formula & symmetry & method & remark & result \\
\hline
CsMgMnSi$_2$Ir & P2$_1$/m, #11 & ML-r²SCAN & - & bulk modulus B 32 GPa \\
In$_3$Sc$_5$Nd & P$\bar{6}$2m, #189 & ML-r²SCAN & 4f levels left out & predicted E$_{gap}$ 0.0 eV \\
Y18FeMo5O36 & P-3 & ML-r2SCAN+U & - & bulk modulus B 158 GPa \\
Zn$_4$SSe$_3$ & I$\bar{4}$2m, #121 & ML-r²SCAN & - & ΔH$_f$ -0.9 eV/atom \\